Estimated by a model fitted to DFT

- Os(0001) bonded to YOF(0001): estimated r2SCAN+rVV10 (remark: this method failed a lab check: a work of adhesion's change between two substrates) reversible work per unit area to separate the interface into two free surfaces 0.65 J/m2
- P6222 NbSi2(10-11) on Pnma ZrGe(001): estimated r2SCAN+rVV10 work per unit area to separate the interface into two free surfaces 2.68 J/m2
- P41212 TeO2(100) with a P4/nmm HfSiS(001) overlayer: estimated r2SCAN+rVV10 (remark: this method failed a lab check: work of separation) work per unit area to separate the interface into two free surfaces 0.24 J/m2
- P42/mnm V8N(110) on Fm-3m YSb(100): estimated r2SCAN+rVV10 work per unit area to separate the interface into two free surfaces 2.62 J/m2
- Cmcm CaAg(111) on I-43d Th3P4(110): estimated r2SCAN+rVV10 (remark: this method failed a lab check: work of separation) work per unit area to separate the interface into two free surfaces 1.54 J/m2
- P4mm BaTiO3(100) on R-3m TlSbTe2(10-14): estimated r2SCAN+rVV10 work per unit area to separate the interface into two free surfaces 0.53 J/m2
- Fm-3m SnTe(100) with a Pca21 HfO2(100) overlayer: estimated r2SCAN+rVV10 work per unit area to separate the interface into two free surfaces 0.44 J/m2
- I41/amd YSi2(001) on C2/m As2Te3(100): estimated r2SCAN+rVV10 (remark: this method failed a lab check: work of separation) work per unit area to separate the interface into two free surfaces 0.49 J/m2
- R-3c FeBO3(10-14) with a P6/mmm NbB2(10-11) overlayer: estimated r2SCAN+rVV10 (remark: this method failed a lab check: work of separation) work per unit area to separate the interface into two free surfaces 1.45 J/m2
- Fd-3m LiZn(110) with an I4/mmm In(001) overlayer: estimated r2SCAN+rVV10 work per unit area to separate the interface into two free surfaces 1.52 J/m2
- I4/mmm Ba2SnO4(001) on F-43m NbRuSb(110): estimated r2SCAN+rVV10 work per unit area to separate the interface into two free surfaces 1.57 J/m2
- TiAl(101) bonded to TaB(101): estimated r2SCAN+rVV10 (remark: this method has passed no lab check, and failed one on pairs that react) reversible work per unit area to separate the interface into two free surfaces 4 J/m2
- P4/mmm MnPd(001) with a Pnma PdSi(011) overlayer: estimated r2SCAN+rVV10 work per unit area to separate the interface into two free surfaces 3.33 J/m2
- P-6m2 MoP(0001) with a P42/mnm Ti2N(111) overlayer: estimated r2SCAN+rVV10 work per unit area to separate the interface into two free surfaces 5.01 J/m2
- I4/mmm Sr3Ti2O7(001) with an I-42d CuPN2(101) overlayer: estimated r2SCAN+rVV10 work per unit area to separate the interface into two free surfaces 1.5 J/m2
- Fm-3m SnTe(110) with an I41/amd HfSiO4(101) overlayer: estimated r2SCAN+rVV10 work per unit area to separate the interface into two free surfaces 0.88 J/m2
- R-3m B6O(0001) with a Fd-3m LuIr2(111) overlayer: estimated r2SCAN+rVV10 (remark: this method failed a lab check: work of separation) work per unit area to separate the interface into two free surfaces 4.81 J/m2
- Fm-3m Al(111) on P6/mmm YGa2(11-20): estimated r2SCAN+rVV10 work per unit area to separate the interface into two free surfaces 1.96 J/m2
- Fm-3m Co2FeAl(110) with a Fd-3m MgCu2(110) overlayer: estimated r2SCAN+rVV10 work per unit area to separate the interface into two free surfaces 3.18 J/m2
- F-43m GaP(110) with a Pnnm CaBr2(010) overlayer: estimated r2SCAN+rVV10 work per unit area to separate the interface into two free surfaces 0.33 J/m2
- P63/mmc Tl(0001) with a R-3m Y2C(0001) overlayer: estimated r2SCAN+rVV10 work per unit area to separate the interface into two free surfaces 1.96 J/m2
- P63/mmc MgMoN2(0001) with an I4/mcm Ta2Si(101) overlayer: estimated r2SCAN+rVV10 (remark: this method failed a lab check: work of separation) work per unit area to separate the interface into two free surfaces 1.87 J/m2
- C2/c Nb2O5(100) with a Fm-3m Pt(100) overlayer: estimated r2SCAN+rVV10 (remark: this method failed a lab check: work of separation) work per unit area to separate the interface into two free surfaces 1.3 J/m2
- Im-3m Ir3Ge7(110) with a P-62m Pd2Si(11-21) overlayer: estimated r2SCAN+rVV10 work per unit area to separate the interface into two free surfaces 2.47 J/m2